Q: What does an ML model of a dielectric-dependent hybrid + SOC give for the interface of AgTaO3 with SrGe0.25Ti0.75O3, strained to AgNbO3 (001) (remark: this method failed a lab check)?
A: The hole barrier from the first layer into the second layer is 0.4 eV.

Task: estimate the ML-r2SCAN+rVV10 result for a-GeSbTe (atomic ratio Ge:Sb:Te = 15:32:53) (remark: a learned potential made the glass).
Answer: density ρ 5.8 g/cm^3

Q: What does ML-HSE06 + SOC give for the interface of In0.5625Al0.4375As0.9375P0.0625 with Al0.125Ga0.875As0.25Sb0.75, strained to GaSb (001) (remark: this method failed a lab check)?
A: The hole barrier from the first layer into the second layer is -0.6 eV.

Q: What does ML-r2SCAN give for Hf2SbN (P63/mmc)?
A: The plasma frequency is 4.1 eV.

Q: What does ML-r2SCAN give for a dilute Se solute in Ag (P63/mmc)?
A: The dissolution energy from the elemental solute is 0.1 eV.

Q: What does ML-r2SCAN with HSE06 band edges give for Mg on Cu's site in Ca3Cu2Zn2As4 (P-3m1) (in the growth that favours it most) (remark: further charges may be stable)?
A: The defect formation energy with EF halfway between the VBM and CBM is 1.6 eV.

Q: What does ML-r2SCAN give for a neutral silicon-site vacancy (V_Si) in Ba3Al3SbSi2O14 (P21) (silicon-rich environment)?
A: The E_form is 13.3 eV.

Q: What does ML-r2SCAN give for the (10-10) surface of MgGa2C2 (P-3m1) (from the bulk band edges)?
A: The ionisation energy is 3.4 eV.